Output of a DFT surrogate for materials that may not exist:

We ran ML-DFT (r2SCAN) on the (12-32) surface of Tb3Al7Sb [R-3m] and found that its electron work function is 3.83 eV.

When Sn3Sb4O6F6 [R3m] is calculated with ML-r2SCAN+U, the formation energy per atom is -1.91 eV per atom.

We ran ML-hybrid DFT (HSE06) on a Cr substitutional on Ta in cubic BaTaF7 [Pa-3, No. 205] (remark: further charges may be stable) and found that its (0/−) charge transition level above the VBM is 2.88 eV.

When monolayer HfS2 on NbSe2 is calculated with ML-r2SCAN+rVV10, the work per unit area to rigidly separate the interface is 0.26 J m-2.